Estimates, from a fitted model

For each compound: ML-estimated band gap [electronvolts]; ML-estimated Debye temperature [kelvin]; ML-estimated volume per atom [Å³]; ML-estimated thermal conductivity [W/(m K)]
Tl₂HgGe₀.₇₇Si₀.₂₃Se₄ (space group I4̄) 1.44 130 27.3 0.298
Sn₀.₁₇Ge₀.₈₃S 1.48 250 21.8 0.92
Nd₄Mg₆P₄GeO₂₄ 6.45 530 12.01 2.13
Ba1.812H2.618Br0.96F0.04 3.07 230 21.9 1.84
Dy2V2Br0.2I0.8O9 3.03 350 14.91 2.62
KH₃(TeO₃)₂ 4.14 240 13.77 1.20
Mn0.15CuSi0.85H8O4F6 3.92 400 9.23 1.94
Gd₃.₂₂Sc₀.₇₈S₆ 1.80 290 22.0 1.23
La₇Br₉O₆ 5.37 230 23.2 2.83
Mg₁₄Si₅S₂₄ 4.38 420 19.70 2.59
Pr5BrO7 4.50 340 17.43 2.13
ErPSe₄ 1.89 190 26.1 1.88
Eu₂SeI₂O₁₁ 3.20 270 14.90 1.74
Hg0.91Co0.09Te 0.38 130 31.5 0.69
VBiTe₀.₆Se₁.₄O₈ 2.40 290 14.07 1.16
SrCoSeF 1.22 260 18.10 2.12